Estimates for ideal, clean interfaces

tetragonal CrO2(110) deposited on orthorhombic Ba3P4(110); ML-estimated r2SCAN+rVV10 (remark: this method failed a lab check: work of separation); work of separation (WoS) 1.59 J/m^2
Pm-3n W(100) on P63/mmc NbSe2(0001); ML-estimated r2SCAN+rVV10; work of separation (WoS) 2.28 J/m^2
cubic YZn(111) deposited on trigonal GeO2(10-10); ML-estimated r2SCAN+rVV10 (remark: this method failed a lab check: work of separation); work of separation (WoS) 3.65 J/m^2
monoclinic Ga2O3(100) deposited on orthorhombic FeSe2(101); ML-estimated r2SCAN+rVV10; work of separation (WoS) 0.43 J/m^2
hexagonal Zr(0001) deposited on cubic LaMg2(111); ML-estimated r2SCAN+rVV10; work of separation (WoS) 2.48 J/m^2
C15 MgCu2(100) deposited on orthorhombic Ti3B4(001); ML-estimated r2SCAN+rVV10; work of separation (WoS) 3.14 J/m^2
L10 MnPt(110) deposited on tetragonal Hf3Ge2(110); ML-estimated r2SCAN+rVV10; work of separation (WoS) 3.9 J/m^2
tetragonal Ta2Se(001) deposited on monoclinic Cu2SiSe3(010); ML-estimated r2SCAN+rVV10 (remark: this method failed a lab check: work of separation); work of separation (WoS) 0.35 J/m^2
Pu2C3-type Y2C3(110) deposited on cubic FeCo(110); ML-estimated r2SCAN+rVV10; work of separation (WoS) 2.52 J/m^2
α-CdP2(100) deposited on antifluorite Na2O(110); ML-estimated r2SCAN+rVV10; work of separation (WoS) 1.01 J/m^2
Pa-3 PdSb2(100) on P63/mmc Be(10-11); ML-estimated r2SCAN+rVV10; work of separation (WoS) 1.6 J/m^2
cubic VH2(110) deposited on tetragonal Zr3Te(110); ML-estimated r2SCAN+rVV10; work of separation (WoS) 3.8 J/m^2
orthorhombic PtSi(100) deposited on trigonal Ti2O(10-10); ML-estimated r2SCAN+rVV10; work of separation (WoS) 4.35 J/m^2
Fm-3m TaN(100) on Pnma TlF3(010); ML-estimated r2SCAN+rVV10 (remark: this method failed a lab check: work of separation); work of separation (WoS) 4.7 J/m^2
orthorhombic PtSi(011) deposited on cubic AlP(100); ML-estimated r2SCAN+rVV10 (remark: this method failed a lab check: work of separation); work of separation (WoS) 1.96 J/m^2
cubic Mo3Ga(110) deposited on hexagonal NbAu2(10-11); ML-estimated r2SCAN+rVV10; work of separation (WoS) 4.06 J/m^2